Calculated results with some random noise added

When the silicon-silicon pair (SiHf–SiHf) in monoclinic HfO2 in No. 14 is calculated with approximate hybrid DFT (HSE06), the (0/-2) charge transition level above the VBM is 4.5 eV.
We ran approximate hybrid DFT (HSE06) on the calcium-vacancy pair (CaAl–VAl) in wurtzite AlN in No. 186 (remark: Ca_Al–v_Al(-4) may not be converged; Ca_Al–v_Al can rearrange into a lower defect) and found that its (-3/-4) charge transition level above the VBM is 3.24 eV.
When the aluminum-vacancy pair (AlY–VO) in cubic Y2O3 in No. 206 is calculated with approximate hybrid DFT (HSE06), the (+2/+1) charge transition level above the VBM is 3.87 eV.
When the magnesium-vacancy pair (MgAl–VAl) in θ-Al2O3 is calculated with approximate hybrid DFT (HSE06) (remark: Mg_Al–v_Al can rearrange into a lower defect), the (-1/-2) charge transition level above the VBM is 1.14 eV.